Estimates, from a fitted model

Columns: ML-estimated bandgap [eV]; ML-estimated bulk modulus [gigapascals]; ML-estimated Young's modulus [GPa]
ZnIn₂Te₀.₅S₀.₅Se₃ = 1.86 37.1 48.1
Ti3ZnO8 = 3.18 175 189
MgMoS₆Sr₂ = 1.41 56 65
Rb₀.₂Li₀.₈F = 11.44 45.5 67
SnV₄O₈ = 0.75 185 196
BeCd₄Te₅ = 1.91 45.4 44.6
Na₄Mg(GeS₃)₂ = 3.14 34.3 45.7
LaAsSe = 0.77 75 98
Mn₁.₀₅S₀.₀₂Te₀.₉₈ = 1.62 37.9 49.7
Bi₉Sb₂P₃O₂₃ = 3.22 63 77
Eu₀.₉₇Ba₀.₀₃Zn₂As₂ = 1.10 57 89
Cd0.97Zn0.03In2SnAs4 = 0.30 58 68
In₀.₀₆Pd₀.₀₂Pt₀.₉₉Se₂ = 0.96 52 68
RbTb₂AgSe₄ = 1.75 46.8 61
TeS2O9 = 3.79 21.4 42.0
Si₃Fe₂ = 0.57 177 302
NaTa₂B₃Se₁₀ = 1.58 24.9 34.9
monoclinic Co₀.₀₁Cu₀.₉₉NiF₄ (space group P2₁/c) = 4.04 91 101
TbCuSeO = 2.51 94 98
RbNbGeS₅ = 1.82 25.1 39.0
AlN₁.₉As₀.₁SeS₂Cl₅ = 2.90 9.9 13.0
Cs₄Hf₂.₅₃Zr₀.₄₇Se₁₅ = 1.78 19.8 27.6
orthorhombic Cs₀.₀₅K₀.₉₅NaS (space group Pnma) = 3.31 25.8 35.4
HfSe0.54S1.46 = 1.66 38.4 64